Estimates from a network trained on simulations for known or invented materials (not calculations)

C2/m Ni3Sn4(001) on R-3m RbYS2(10-14) by ML-r²SCAN+rVV10 (remark: this method failed a lab check) → work of separation 0.7 J/m²